Estimates for ideal, clean interfaces

I4/m Hf5Te4(100) on I4/mcm Ba3SiO5(110) | ML-estimated r2SCAN+rVV10 (remark: this method failed a lab check: work of separation) | work of separation per unit area 1.1 J m-2
Pm-3m ScRh3(111) on Fm-3m NiSi2(111) | ML-estimated r2SCAN+rVV10 | work of separation per unit area 4 J m-2
Ir₃Ge₇(110) on trinickel diselenide (101̄1) | ML-estimated r2SCAN+rVV10 | work of separation per unit area 1.6 J m-2
Pn-3m SiC2N4(110) on Pm-3m SrTiO3(110) | ML-estimated r2SCAN+rVV10 | work of separation per unit area 1 J m-2
titanium ditelluride (0001) on copper dialuminide (110) | ML-estimated r2SCAN+rVV10 | work of separation per unit area 0.7 J m-2
ThRh₃(110) on bismuth(0001) | ML-estimated r2SCAN+rVV10 | work of separation per unit area 2.7 J m-2
P4/mmm TaRu(101) on F-43m CdSe(110) | ML-estimated r2SCAN+rVV10 (remark: this method failed a lab check: work of separation) | work of separation per unit area 1.9 J m-2
TmIn₃(100) on YGe₃(010) | ML-estimated r2SCAN+rVV10 | work of separation per unit area 2.1 J m-2